ML-r²SCAN+rVV10 gives ZrRuP2 (zirconium ruthenium phosphide) (C2/m) an atomisation energy per atom of 5.93 eV/atom.

ML-r2SCAN predicts that Rb2BiNbO6 (rubidium bismuth niobium oxide) (Amm2) has an atomisation energy per atom of 4.68 eV/atom.

ML-r2SCAN gives intermetallic Pt3InZn2 (Cmcm) an atomisation energy per atom of 4.27 eV/atom.

ML-r²SCAN+rVV10 predicts that C8H3Cl2FN2 (P21/c) has an atomisation energy per atom of 5.21 eV/atom.

ML-r²SCAN+rVV10 gives Na4Y8Rb3O8N8 (P3) an atomisation energy per atom of 5.32 eV/atom.

ML-r2SCAN gives intermetallic Nb2Ag3Rh3 (Pmmm) an atomisation energy per atom of 4.87 eV/atom.

ML-r²SCAN+rVV10 predicts that ZnSr3As14O3 (R3m) has an atomisation energy per atom of 3.63 eV/atom.

ML-r²SCAN+rVV10 gives KCeGeO4 (P21) an atomisation energy per atom of 5.60 eV/atom.

ML-r2SCAN gives intermetallic Y5PdIn6 (Immm) an atomisation energy per atom of 3.89 eV/atom.

ML-r²SCAN+rVV10 gives TiSnO4 (titanium tin oxide) (P2/c) an atomisation energy per atom of 5.97 eV/atom.

ML-r²SCAN+rVV10 gives C4H6FN3Zn (I-42d) an atomisation energy per atom of 4.51 eV/atom.

ML-r2SCAN predicts that AlAgLiBS4 (Pc) has an atomisation energy per atom of 4.14 eV/atom.

ML-r2SCAN gives Ce3Rh4 (R-3) an atomisation energy per atom of 5.59 eV/atom.

ML-r2SCAN gives Ba7Nb2Zn2O14 (barium niobium zinc oxide) (Immm) an atomisation energy per atom of 5.64 eV/atom.

ML-r2SCAN gives intermetallic ZrFeAu2 (P4/nmm) an atomisation energy per atom of 4.64 eV/atom.

ML-r2SCAN gives Na2SrBe2F8 (sodium strontium beryllium fluoride) (R-3m) an atomisation energy per atom of 4.99 eV/atom.

ML-r²SCAN+rVV10 gives Ru3As2 (Pm) an atomisation energy per atom of 5.37 eV/atom.

ML-r2SCAN gives Pr4CoB16Rh3 (Cmcm) an atomisation energy per atom of 6.29 eV/atom.

ML-r2SCAN gives intermetallic La2YCo2 (P-1) an atomisation energy per atom of 4.25 eV/atom.

ML-r2SCAN gives intermetallic Pt2Zn3 (R-3m) an atomisation energy per atom of 3.64 eV/atom.

ML-r2SCAN gives MgGa2O2 (magnesium gallium oxide) (R-3m) an atomisation energy per atom of 4.30 eV/atom.

ML-r²SCAN+rVV10 gives IPoBr2 (P21/m) an atomisation energy per atom of 2.13 eV/atom.

ML-r²SCAN+rVV10 predicts that ordered Na0.75Li0.25AsSe3 (P1) has an atomisation energy per atom of 2.94 eV/atom.

ML-r2SCAN predicts that Sn2Cd4HfO8 (tin cadmium hafnium oxide) (I4/mmm) has an atomisation energy per atom of 4.31 eV/atom.

ML-r2SCAN predicts that intermetallic Pt2Zn5 (P4/mbm) has an atomisation energy per atom of 3.06 eV/atom.

ML-r2SCAN predicts that intermetallic Ba3Sn5 (Cmcm) has an atomisation energy per atom of 3.48 eV/atom.

ML-r2SCAN predicts that intermetallic MnIr (Cmmm) has an atomisation energy per atom of 5.62 eV/atom.

ML-r2SCAN predicts that Ca2ZnNiAg3Pd3 (R-3m) has an atomisation energy per atom of 3.41 eV/atom.

ML-r2SCAN gives Ge2SnO (P63/mmc) an atomisation energy per atom of 3.93 eV/atom.

ML-r2SCAN predicts that intermetallic LaGa3 (P4/nmm) has an atomisation energy per atom of 3.70 eV/atom.

ML-r2SCAN gives YIn3Ba3B4N4 (P3m1) an atomisation energy per atom of 5.13 eV/atom.

ML-r2SCAN gives CaNiSi3 (calcium nickel silicide) (P4mm) an atomisation energy per atom of 4.61 eV/atom.